Compound, Symmetry, Theory, Electron-polaron mass m_pol [mₑ]
Li4Lu2In2Co2Se7S4, P1, ML-r2SCAN, 1.91
Mn2AlBSe4, I-4, ML-r2SCAN, 1.08
Ba2InNaSe2F2, P-4m2, ML-r2SCAN, 0.91
LaBi2O4Cl, P-1, ML-r2SCAN, 0.69
Sr2LuInS5, C2, ML-r2SCAN, 0.59
Na6Si2SnSe3S6, P2_1, ML-r2SCAN, 0.89
Y3In5N8, P2/c, ML-r2SCAN, 0.177
Y2Mg9CuSn3O19, R3m, ML-r2SCAN, 1.61
Ho3InO6, Cmc2_1, ML-r2SCAN, 0.62
Ba5Ca5V2N10, P1, ML-r2SCAN, 1.92
MgIn2SeS3, P1, ML-r2SCAN+rVV10 and r2SCAN, 0.273
MgCoON, P2_1, ML-r2SCAN, 2.71
CsErS2, R-3m, ML-r2SCAN+rVV10 and r2SCAN, 0.67
α-NaFeO2-type KBiSe2, -, ML-r2SCAN+rVV10 and r2SCAN, 0.280
CuCoGeO4, Imma, ML-r2SCAN, 0.55
Sr2SnGeN4, Pmn21, ML-r2SCAN, 0.279
Ta3Sb3O11F2, C2/m, ML-r2SCAN, 2.20
B1 sodium iodide, -, ML-r2SCAN+rVV10 and r2SCAN, 0.400
SrAlH5, Pna2_1, ML-r2SCAN, 1.20
pyrochlore gadolinium hafnate, -, ML-r2SCAN, 1.76
SrGaF5, P321, ML-r2SCAN, 1.92
barium dysprosium niobate (Ba2DyNbO6), C2/m, ML-r2SCAN, 1.42
Mg5As2O2, Ima2, ML-r2SCAN+rVV10 and r2SCAN, 0.258
MgMnO3, P6_3/m, ML-r2SCAN+U, 5.5